Predictions of a model fitted to DFT for real and hypothetical materials (not calculations).

According to ML-r²SCAN, Hf₂InGaCu₁₂Ag₂ (F4̄3m, cubic) has a predicted band gap of 0.0 eV.
At the ML-r²SCAN level, Rb₅ThF₉ (Cmc2₁, orthorhombic) shows a predicted band gap of 6.4 eV.
According to ML-r²SCAN, SrIr2Mg7 (I4/mmm) has a predicted band gap of 0.0 eV.
According to ML-r²SCAN, ScYS₃ (Cmcm, orthorhombic) has a predicted band gap of 0.8 eV.